A fitted model's guesses for real and hypothetical materials:

[ML-r2SCAN+rVV10 with HSE06 band edges] monoclinic Pm2TeS2 (Cc), Te on the Pm site (remark: further charges may be stable; 4f levels left out): transition level above valence band (+1/0) = 0.91 eV
[ML-r2SCAN with HSE06's shift] Ag17Te77Se6 glass (at.%) (remark: a learned potential made the glass; this method failed a lab check): predicted Tauc gap = 0.34 eV
[ML-r2SCAN+rVV10] amorphous Sb31S10Se59 (remark: a learned potential made the glass): density = 4.91 g/cm³
[ML-r2SCAN+rVV10] triclinic Sb2Se3Br (P-1), (01-1) facet: ionization potential = 5.74 eV
[ML-r2SCAN+rVV10] cubic LuS(100) on a hexagonal NaO(10-10) substrate (remark: this method failed a lab check): work of separation = 3.97 J/m²
[ML-HSE06] BiMg7AlTe7 (R3m), Pr on Al's site (remark: further charges may be stable; 4f levels left out): transition level above valence band (+1/0) = 0.05 eV
[ML-HSE06] monoclinic Mg3Te2S (Cc), (101) facet, from the bulk band edges: ionization potential = 6.40 eV
[ML-r2SCAN+rVV10] TiC(100)/monolayer ZrS3: unrelaxed work of separation = 0.43 J/m²
[ML-r2SCAN+rVV10 with HSE06 band edges] NbS2/monolayer SnO (remark: this method failed a lab check): electron barrier = 3.25 eV
[ML-r²SCAN] tetragonal CrMnNi14 (P4/mmm): predicted band gap = 0.00 eV
[ML-r²SCAN] monoclinic Pd4Pt5Ag2 (C2/m): bulk modulus = 199 GPa
[ML-r2SCAN+rVV10] Fm-3m Ni(100) on P4/nmm PrOCl(001) (remark: this method failed a lab check): work of separation = 0.86 J/m²
[ML-r2SCAN with HSE06 band edges] triclinic Sc2S3 (P-1), O at the S position, optimal growth conditions for forming the defect (remark: further charges may be stable): formation energy with Fermi level in mid gap = 0.84 eV
[ML-r2SCAN on a learned potential's paths] tetragonal Cu (P-421m), Cu vacancy hopping, path: the easiest: migration barrier = 0.66 eV
[ML-r²SCAN] HfZrRuRh (F-43m), (110) surface: surface energy = 1.74 J/m2
[ML-r2SCAN+rVV10 with HSE06 band edges] cubic BaSe(100)/SrGeSb2(100) [I-42d] heterostructure: valence offset (film less substrate) = -1.78 eV